Na₄Ca₄C₆O₁₂F₆ (space group P1̄) / ML-r2SCAN shifted to the HSE06 gap / birefringence at 589 nm 0.165
Pa₂MnPbO₈ (space group Cmmm) / ML-r2SCAN shifted to the HSE06 gap / birefringence at 589 nm 0.56
SnAgKCl₆ (space group P3̄1c) / ML-r2SCAN+rVV10 shifted to the HSE06 gap / birefringence at 589 nm 0.028
TaAlMnO₆ (space group P4₂nm) / ML-r2SCAN+U shifted to the HSE06 gap / birefringence at 589 nm 0.117